These calculated values have been blurred a little, so none is exact

[approximate r2SCAN] CdTe in F-43m, Hf in interstitial configuration in charge state +4, zinc-blende: rate-limiting migration barrier (in all three dimensions) = 1.57 eV
[approximate r2SCAN] TaC in Fm-3m, Al_Ta with a neighbouring V_Ta, rock-salt (remark: The lowest form has the vacancy as far from the guest as the definition allows, so they may repel, and be kept together only by the definition): migration enthalpy (in all three dimensions) = 4.87 eV
[approximate r2SCAN] Y3Al5O12 in Ia-3d, interstitial Mo atom carrying total charge +3, garnet, unpaired electrons: 3: energy barrier for diffusion (excluding formation) (in all three dimensions) = 2.04 eV
[approximate r2SCAN] zinc-blende GaAs, Fe_Ga bound to a nearest-neighbour Ga vacancy in charge state -3, unpaired electrons: 5: activation energy for migration (in all three dimensions) = 2.01 eV
[approximate r2SCAN] ZrO2, F_O–V_O complex in the +1 charge state, tetragonal (remark: At the highest saddle the closed shell isn't the lowest electronic state): migration barrier (within the (0 0 1) plane) = 1.68 eV
[approximate r2SCAN] zinc-blende GaSb, Ca_Ga–V_Ga pair in charge state -4 (remark: The guest and the vacancy have formal charges of one sign, so they may repel, and be kept together only by the definition): migration barrier (in all three dimensions) = 1.82 eV
[approximate r2SCAN] wurtzite AlN, Al-site Sc with an adjacent Al vacancy in the -3 charge state: migration energy (within the (0 0 1) plane) = 2.75 eV
[approximate r2SCAN] Al2O3, +3 state of Fe atom at an interstitial site, θ-phase, unpaired electrons: 5: migration barrier (along [0 1 0]) = 0.57 eV